Machine-learning estimates, not calculations

[ML-estimated hybrid DFT (HSE06)] zinc-blende GaAs (F-43m), Zr on Ga's site next to a vacancy of Ga (remark: shallow levels aren't counted): acceptor level (0/-) above E_v = 0.2 eV
[estimated hybrid DFT (HSE06)] ZB indium phosphide, complex of cobalt in an interstitial position and a selenium atom occupying a phosphorus lattice site: binding energy E_b for neutral defects (positive = bound) = -0.36 eV
[estimated DFT (r2SCAN)] diamond-cubic germanium, Mnᵢ diffusion, q = 0: migration barrier = 0.3 eV
[estimated hybrid DFT (HSE06)] ZrO2 (P21/c), Ti migration by the interstitial mechanism, monoclinic, charge +3: migration barrier = 2.37 eV
[estimated hybrid DFT (HSE06)] tetragonal tin monoxide, complex of a boron atom occupying a tin lattice site and an arsenic atom occupying an oxygen lattice site: binding energy E_b for (As_O-B_Sn)⁺ formed from As_O⁻ + B_Sn⁺ + h⁺ (positive = bound) = 1.28 eV
[ML-hybrid DFT (HSE06)] C (Fd-3m), Mg on C's site next to interstitial Ni (remark: shallow levels aren't counted): acceptor level (0/-) above E_v = 2.91 eV
[ML-hybrid DFT (HSE06)] wurtzite aluminum nitride, complex of an oxygen atom occupying a nitrogen lattice site and a manganese atom occupying an aluminum lattice site: binding energy E_b for Fermi energy at the valence band edge (positive = bound) = -1.17 eV
[surrogate hybrid DFT (HSE06)] HfZrO4 (Pc), C on Hf's site next to W on Hf's site, an ordered alloy (remark: shallow levels aren't counted): acceptor level (0/-) below E_c = 1.37 eV
[ML-hybrid DFT (HSE06)] B4 zinc oxide, complex of cobalt in an interstitial position and a lutetium atom occupying a zinc lattice site (remark: shallow levels aren't counted): triple donor level (3+/2+) above E_v = 0.72 eV
[estimated hybrid DFT (HSE06)] rutile (titanium dioxide), complex of carbon in an interstitial position and a vacant oxygen site: binding energy E_b for (Va_O-Cᵢ)⁴⁺ formed from Va_O²⁺ + Cᵢ²⁺ (positive = bound) = 0.82 eV
[surrogate hybrid DFT (HSE06)] corundum (alumina), complex of a scandium atom occupying an aluminum lattice site and an arsenic atom occupying an aluminum lattice site: binding energy E_b for neutral defects (positive = bound) = 0.22 eV
[ML-predicted hybrid DFT (HSE06)] silicon-I, complex of chlorine in an interstitial position and substitutional silver (remark: shallow levels aren't counted): donor level (+/0) above E_v = 0.38 eV
[ML-hybrid DFT (HSE06)] monoclinic gallium oxide, complex of a vacant oxygen site and a selenium atom occupying an oxygen lattice site: binding energy E_b for Fermi energy at the conduction band edge (positive = bound) = 0.35 eV
[ML-estimated hybrid DFT (HSE06)] sinoite (disilicon dinitride oxide), complex of an yttrium atom occupying a silicon lattice site and a lanthanum atom occupying a silicon lattice site (remark: shallow levels aren't counted): double donor level (2+/+) above E_v = 0.21 eV
[ML-predicted hybrid DFT (HSE06)] zircon (ZrSiO₄), complex of a niobium atom occupying a silicon lattice site and an arsenic atom occupying an oxygen lattice site (remark: shallow levels aren't counted): donor level (+/0) above E_v = 2.52 eV
[surrogate hybrid DFT (HSE06)] β-silicon nitride, Mnᵢ diffusion, q = +1: migration barrier = 0.24 eV
[ML-predicted hybrid DFT (HSE06)] tetragonal strontium titanate (I4/mcm), complex of a rhenium atom occupying a strontium lattice site and a boron atom occupying a titanium lattice site: binding energy E_b for (B_Ti-Re_Sr)⁴⁺ formed from B_Ti⁰ + Re_Sr⁴⁺ (positive = bound) = 0.39 eV
[ML-hybrid DFT (HSE06)] wurtzite beryllium oxide, complex of iron in an interstitial position and a molybdenum atom occupying a beryllium lattice site (remark: shallow levels aren't counted): donor level (+/0) above E_v = 5.49 eV
[estimated hybrid DFT (HSE06)] monoclinic hafnium oxide (P2₁/c), complex of manganese in an interstitial position and a cadmium atom occupying a hafnium lattice site (remark: shallow levels aren't counted): donor level (+/0) above E_v = 2.59 eV
[ML-hybrid DFT (HSE06)] 4H-silicon carbide, complex of fluorine in an interstitial position and a boron atom occupying a silicon lattice site: binding energy E_b for (B_Si-Fᵢ)⁰ formed from B_Si⁻ + Fᵢ⁺ (positive = bound) = 1.92 eV
[ML-estimated hybrid DFT (HSE06)] 2H-molybdenum disulfide, complex of a vacant molybdenum site and an yttrium atom occupying a molybdenum lattice site: binding energy E_b for neutral defects (positive = bound) = 1.59 eV
[estimated hybrid DFT (HSE06)] ZnTe (F-43m), C on Te's site next to Li on Zn's site (remark: shallow levels aren't counted): transition level (-/3-) above E_v = 0.87 eV
[surrogate hybrid DFT (HSE06)] wurtzite gallium nitride, complex of copper in an interstitial position and a hafnium atom occupying a gallium lattice site: binding energy E_b for neutral defects (positive = bound) = 1.18 eV
[ML-hybrid DFT (HSE06)] calcium fluoride (Fm3̄m), complex of a lanthanum atom occupying a calcium lattice site and a chlorine atom occupying a fluorine lattice site (remark: shallow levels aren't counted): double donor level (2+/+) above E_v = 1.31 eV